This document contains no calculations or measurements, only machine-learned estimates of what each named method would give. Some random noise has been added.

The ML-r2SCAN number for the segregation energy per atom (most stable interface position minus a position inside the semiconductor) of the S_Si substitutional defect at the junction of NbNi3 and Si(111) (remark: an idealized interface) is -2.4 eV.
Question: For fluorine at an interstitial site adjacent to selenium substituting for oxygen in α-quartz GeO₂ (P3₁21, #152), what is the E_bind (neutral pair from neutral constituents, > 0 is attractive) in ML-HSE06? Answer: about 0.60 eV.
In ML-r2SCAN, the impurity-modified work of separation associated with Pt(111) on Al2O3(0001) (corundum type) with 1.2e15 atoms/cm² of H trapped beneath the film (remark: not checked against measurements) is 1.04 J/m².
Turning to a Br–Al defect pair (Br_Si–Al_Si) in diamond cubic Si, the ML-HSE06 binding energy (positive if they attract) (between neutral defects) amounts to 2.1 eV.
ML-r2SCAN puts the minimum segregation energy (interface minus semiconductor interior, at the most favourable site) for a single Fe interstitial where PtSn meets Si(110) (remark: an idealized interface) at -1.9 eV.
Within ML-HSE06, the total cluster binding energy for a single InTe3V defect in diamond cubic silicon (No. 227) (remark: all defects neutral) comes to 9.87 eV.
Density functional theory with ML-r2SCAN puts the bulk-to-interface segregation energy for the Cr_i defect at the plane of contact between Au (fcc) and Si(110) (remark: an idealized interface) at -0.7 eV.
In the ML-HSE06 description of the vacancy-centred Zn3V cluster in diamond cubic Si (Fd-3m), the total neutral-cluster binding energy is 5.4 eV.
At the ML-HSE06 level, the binding energy (positive if they attract) (between neutral defects) for an In–H defect pair (In_Ge–H_Si) in zinc-blende SiGe (alloy with ordered site occupancy) is 1.5 eV.
Based on ML-HSE06, the E_bind (positive = bound) for neutral pair from neutral constituents for a substitutional Sb impurity at the Si site paired with an O interstitial in zinc blende Si₀.₅Ge₀.₅ (an ordered alloy) is estimated at 0.7 eV.
The ML-HSE06 E_bind (neutral defects, positive = bound) for a vacancy of Si next to interstitial Co in 3C-SiC (F-43m) is 7.16 eV.
The pair binding energy for neutral defects (energy released on pairing) for the Co-Al pair (Coᵢ–Alᵢ) in beta-Ga₂O₃, according to ML-HSE06, is -0.1 eV.
Q: What is the ML-HSE06 pair binding energy (energy released on pairing) for neutral defects for the Cl interstitial complexed with the Ru interstitial in zinc blende boron nitride? A: 3.3 eV.
The ML-r2SCAN prediction for the segregation energy (dopant energy at the best interface site minus that inside the semiconductor) of Be on a host lattice site at the boundary between Si(100) and a film of ScPd2Ga (remark: an idealized interface) is about -1.8 eV.
We consider the N-Si pair (NSb–SiSb) in zincblende GaSb, for which the ML-HSE06 Eb for neutral defects (positive if bound) is -0.26 eV.
